The following values are all machine-learning estimates of the named functional's results, rather than calculations or measurements. Some random noise has been added.

For a film of W(110) on N-ended ε-TaN-type TaN(11-21) with Cl at 0.45 monolayer coverage at the interface (remark: not checked against measurements), the surrogate r2SCAN relaxed work of separation (impurity left on the energetically preferred surface) is 0.20 J/m².
In the surrogate r2SCAN+rVV10 description of Au(001) bonded to bixbyite-type Sc2O3(110) with an amount of F equivalent to 0.88 ML in between (remark: this method failed a lab check: a work of adhesion's change between two substrates), the relaxed separation work is 2.0 J/m².
In this work, the relaxed work of separation (impurity left on the energetically preferred surface) for Pd(111) in contact with wurtzite-type BeO(10-10) across an interface containing 11.4 atoms/nm² of H (remark: not checked against measurements) at the surrogate r2SCAN level is 0.34 J/m2.
For the CuPd(110)-on-ZnGa2O4(001) (spinel structure) interface carrying O at 1/4 monolayer coverage (remark: not checked against measurements), we find the surrogate r2SCAN relaxed adhesion energy (work per area to split the interface, minimized over which surface keeps the impurity) to be 0.5 J/m².
For reference, the surrogate r2SCAN+rVV10 relaxed work of separation (cost per unit area of detaching the film, with the impurity on the more favourable face) for Al(111) in contact with C49-type HfSi2(101) across an interface containing 1.0e15 atoms/cm² of B (remark: this method has passed no lab check, and failed one on pairs that react) is 2.2 J/m2.
